These calculated values have been blurred a little, so none is exact

We ran approximate HSE06 on a complex of sulfur at an oxygen site and a V_Ga vacancy in beta-Ga2O3 (remark: S_O–v_Ga can rearrange into a lower defect; v_Ga can rearrange into a lower defect) and found that its binding energy of the pair in charge state -1 is 2.36 eV.

We ran approximate HSE06 on the V_La-H_i complex in hexagonal La2O3 and found that its binding energy (positive if they attract) (v_La(-3) + H_i(+1) → v_La–H_i(-2)) is 1.22 eV.

We ran approximate HSE06 on carbon in place of one germanium atom beside an As_Ge substitution in diamond-cubic Ge and found that its binding energy (positive if they attract) (Fermi level at the conduction band's bottom) is 0 eV.

We ran approximate HSE06 on F on O's site next to a vacancy of O in monoclinic HfO2 (space group P21/c) and found that its fixed-charge binding energy (q = 0) is 0.13 eV.

We ran approximate HSE06 on a complex of Mg at a B site and an extra, interstitial H atom in BN (space group F-43m) and found that its neutral complex dissociation energy is 4.96 eV.

When Cu substituting for Ga paired with Si in place of one Ga atom in zinc-blende GaAs is calculated with approximate HSE06, the binding energy for E_F pinned at the conduction band's bottom is 0.72 eV.

We ran approximate HSE06 on the Ti_Al-Zr_Al complex in wurtzite AlN and found that its complex binding energy, Ti_Al(+1) + Zr_Al(+1) → Ti_Al–Zr_Al(+2) is -0.41 eV.

When an In_Sn substitution next to interstitial H in rutile SnO2 (space group P42/mnm) is calculated with approximate HSE06, the binding energy of the complex formed via In_Sn(-1) + H_i(+1) → In_Sn–H_i(0) is 0.9 eV.